Surrogate-model predictions

1. θ-Al2O3, diffusion of interstitial As, neutral: surrogate HSE06 hybrid DFT migration barrier 0.22 eV
2. monoclinic HfO2 in No. 14, vacant O site adjacent to Li at an interstitial site (Va_{O}–Li_{i}): surrogate HSE06 hybrid DFT pairing energy ((Va_{O}–Li_{i})[−1] from Va_{O}[−1] + Li_{i}[0], positive if bound) 1.51 eV
3. 4H-SiC, Sn–vacancy pair moving on the C sublattice, neutral: surrogate HSE06 hybrid DFT migration barrier 6 eV
4. wurtzite ZnO in P63mc, B on Zn's site next to Sr on Zn's site: ML-HSE06 hybrid DFT pairing energy ((B_{Zn}–Sr_{Zn})[+1] from B_{Zn}[+1] + Sr_{Zn}[0], positive if bound) 0.42 eV
5. bixbyite In2O3 in Ia-3, S on O's site next to Zn on In's site: ML-HSE06 hybrid DFT pairing energy ((S_{O}–Zn_{In})[−1] from S_{O}[0] + Zn_{In}[−1], positive if bound) 0.66 eV
6. beta-Si3N4 in No. 176, B replacing Si adjacent to C replacing N (BSi–CN): ML-predicted HSE06 hybrid DFT (remark: shallow levels aren't counted) ε(+1/0) − E_v 0.72 eV
7. α-GaN, Ca replacing Ga adjacent to Zr replacing Ga (CaGa–ZrGa): ML-estimated HSE06 hybrid DFT pairing energy (neutral pair from neutral constituents, positive if bound) 3.27 eV
8. monoclinic ZrO2 in No. 14, In replacing Zr adjacent to W replacing Zr (InZr–WZr): surrogate HSE06 hybrid DFT pairing energy ((In_{Zr}–W_{Zr})[0] from In_{Zr}[−1] + W_{Zr}[+1], positive if bound) 0.35 eV
9. c-Si, substitutional P dopant adjacent to C at an interstitial site (P_{Si}–C_{i}): surrogate HSE06 hybrid DFT pairing energy ((P_{Si}–C_{i})[−1] from P_{Si}[+1] + C_{i}[−1] + e⁻, positive if bound) 1.11 eV
10. ordered Hf0.5Zr0.5O2 in No. 7, F replacing O adjacent to Si replacing Hf (FO–SiHf), chemically ordered alloy: ML-HSE06 hybrid DFT pairing energy (Fermi level at the host's own trapped hole's level, positive if bound) -0.14 eV
11. rutile GeO2 in No. 136, Li replacing Ge adjacent to Cu at an interstitial site (Li_{Ge}–Cu_{i}): estimated HSE06 hybrid DFT (remark: shallow levels aren't counted) ε(+1/0) − E_v 0.63 eV
12. zinc-blende GaAs, Re replacing Ga adjacent to Ta replacing Ga (ReGa–TaGa): ML-predicted HSE06 hybrid DFT (remark: shallow levels aren't counted) E_c − ε(+2/+1) 0.83 eV
13. Ge-I, substitutional Sb dopant adjacent to Li at an interstitial site (Sb_{Ge}–Li_{i}): surrogate HSE06 hybrid DFT pairing energy (Fermi energy at the valence band edge, positive if bound) -0.3 eV
14. ZnTe in F-43m, Ga migration by the interstitial mechanism, zinc-blende, charge +3: ML-HSE06 hybrid DFT migration barrier 1.19 eV
15. wurtzite AlN in P63mc, Y on Al's site next to Zn on Al's site: estimated HSE06 hybrid DFT pairing energy ((Y_{Al}–Zn_{Al})[0] from Y_{Al}[0] + Zn_{Al}[0], positive if bound) 0.16 eV
16. InGaZnO4 in No. 10, Be replacing In adjacent to Fe replacing In (BeIn–FeIn), chemically ordered alloy: ML-HSE06 hybrid DFT (remark: shallow levels aren't counted) ε(0/−1) − E_v 1 eV
17. A-La2O3, Mg replacing La adjacent to Mo replacing La (MgLa–MoLa): surrogate HSE06 hybrid DFT pairing energy ((Mg_{La}–Mo_{La})[+1] from Mg_{La}[−1] + Mo_{La}[+2], positive if bound) 0.52 eV
18. wurtzite BeO in P63mc, vacancy of Be next to interstitial Cl: estimated HSE06 hybrid DFT pairing energy (neutral pair from neutral constituents, positive if bound) 7.08 eV
19. alpha-quartz SiO2 in No. 154, S replacing O adjacent to Sc replacing Si (SO–ScSi): estimated HSE06 hybrid DFT pairing energy ((S_{O}–Sc_{Si})[+4] from S_{O}[+2] + Sc_{Si}[+1] + h⁺, positive if bound) 4.94 eV
20. zinc-blende ZnS, Ga–vacancy pair moving on the S sublattice, +1 charge state: ML-predicted r2SCAN meta-GGA migration barrier 2.11 eV